At the ML-r2SCAN level, LaSi2 on Cd2SeTe(110) shows an interface energy of -0.69 J/m².
At the ML-r2SCAN level, the N-terminated diamond(001)/Yb interface shows an interface energy of 0.83 J/m².
At the ML-r2SCAN level, the AlAs(001)/Mo₂C interface shows an interface energy of 1.82 J/m².
According to ML-r2SCAN, VPt3 on CdZnTe2(110) has an interface energy of 0.87 J/m².
According to ML-r2SCAN, the InAs(001)/InP₃ interface has an interface energy of 0.77 J/m².
At the ML-r2SCAN level, the GaP(001)/NbAu₂ interface shows an interface energy of 1.12 J/m².
At the ML-r2SCAN level, the ZnSe(001)/PdSi interface shows an interface energy of 0.91 J/m².
According to ML-r2SCAN, the ZnO(101̄0)/ErGa₂ interface has an interface energy of -1.73 J/m².
At the ML-r2SCAN level, the Ge(001)/CoGa interface shows an interface energy of 0.86 J/m².
At the ML-r2SCAN level, the Si(001)/YAu interface shows an interface energy of 0.24 J/m².
At the ML-r2SCAN level, the ZnSe(110)/LaIr₅ interface shows an interface energy of -0.49 J/m².
At the ML-r2SCAN level, the CdZnTe₂(110)/MoAl₅ interface shows an interface energy of 1.14 J/m².